Neural-network predictions for materials that may not exist (not first-principles results).

orthorhombic Pt3 Y2 Zn1 (space group Cmcm)
functional: ML-PBEsol + spin-orbit coupling
resistivity ρ at 300 K: 32.6 micro-ohm cm